Approximate values from a learned model for real and hypothetical materials (not simulated directly).

At the ML-r2SCAN level, L21 InAg2Sc shows a ħω_p of 4.79 eV. According to ML-r2SCAN, from the Fermi surface, Ru3Ba2Ge (space group No. 166) has a mean plasma energy ħω_p of 3.69 eV. At the ML-r2SCAN level, Hf12Sn6As5Pd (space group No. 9) shows a ħω_p of 2.22 eV. At the ML-r2SCAN level, SnSr2Ge2 (space group No. 65) shows a ħω_p of 4.16 eV. At the ML-r2SCAN level, Ti2Co3Al2 (space group R-3m) shows a ħω_p of 2.67 eV. According to ML-r2SCAN, ScLiGe (space group No. 62) has a ħω_p of 0.65 eV. According to ML-r2SCAN, In4PtPd15 (space group No. 139) has a ħω_p of 3.61 eV. At the ML-r2SCAN level, Cs2Na (space group No. 191) shows a ħω_p of 2.59 eV. According to ML-r2SCAN, Zr5ZnLa3 (space group No. 189) has a ħω_p of 2.63 eV. At the ML-r2SCAN level, CuTi6ZrMg11Hf6 (space group No. 65) shows a ħω_p of 2.13 eV. At the ML-r2SCAN level, Sn4Zn4La3 (space group No. 71) shows a ħω_p of 2.90 eV. According to an ML model of the bands' velocities (r2SCAN, with PBEsol's spin-orbit correction), HgReY2 (space group No. 123) has a Drude plasma frequency calculated with r2SCAN of 4.34 eV.